Surrogate-model predictions for known or invented materials (not simulated directly).

Crystal & Symmetry & Case & Functional & Remark & Result \\
\hline
film of body-centered cubic W(110) on orthorhombic AlInN$_2$(010) [wurtzite (10-10)] & - & - & ML-r2SCAN+rVV10 with HSE06 band edges & this method failed a lab check & n-SBH 0.4 eV \\
Ba7SrLa4Pu4O24 & R-3 & - & ML-HSE & - & predicted band gap 3.0 eV \\
S$_{16}$Sb$_{47}$Te$_{37}$ glass & - & - & ML-r2SCAN+rVV10 & a learned potential made the glass & per-atom formation energy 0.0 eV/atom \\
face-centered cubic Pd(110)/hexagonal MoSe$_2$(0001) stack, fit 2 & - & - & ML-r2SCAN+rVV10 & this method failed a lab check & work of separation per unit area 1.4 J m-2 \\
amorphous Sb45Al15Te23Se17 & - & - & ML-r²SCAN & a learned potential made the glass & static k value 29 \\
CaPt3P2 & C2/m & (001) surface & an ML model of the study of adsorption in HSE06 (starting from r2SCAN's structures) & - & ΔE$_{ads}$(OH) at the HSE06 level -0.8 eV \\
(11$\bar{2}$3)-oriented trigonal Co$_4$Al$_2$O$_9$ surface & P$\bar{3}$c1 & - & ML-r²SCAN & - & IP 5.6 eV \\
Si$_{0.55}$La$_{0.37}$Sc$_{0.08}$O$_{1.775}$ glass & - & - & ML-r²SCAN & a learned potential made the glass & ΔE$_{form}$ -3.3 eV/atom \\
monoclinic Y$_8$Mg$_8$Zr$_3$Rh$_2$O$_3$ & C2/m & - & ML-r²SCAN & - & ΔH$_f$ -1.0 eV/atom \\
Ta$_{0.8}$Hf$_{0.12}$Ba$_{0.08}$O$_{2.32}$ glass & - & - & ML-r²SCAN & a learned potential made the glass & static k value 18 \\
tetragonal ScSi$_3$ & P$\bar{4}$m2 & - & ML-HSE & - & ΔH$_f$ -0.3 eV/atom \\
triclinic ordered TaSe$_{1.5}$S$_{0.5}$ & P$\bar{1}$ & - & ML-HSE & - & predicted band gap 0.0 eV \\
(110)-oriented tetragonal ZrPO$_4$ surface & I4$_1$md & from the bulk band edges & ML-HSE & - & IP 6.9 eV \\
Ge4Se7F2 & C2 & - & ML-r2SCAN+rVV10 & - & predicted band gap 1.9 eV \\
monoclinic NaLa$_2$Bi$_2$ & C2/m & - & ML-r2SCAN+rVV10 & - & predicted band gap 0.0 eV \\
monoclinic C$_{13}$H$_{14}$O$_7$ & C2/c & neutral vacancy on the H sublattice, H-rich chemical potentials & ML-r2SCAN+rVV10 & - & formation energy 1.9 eV \\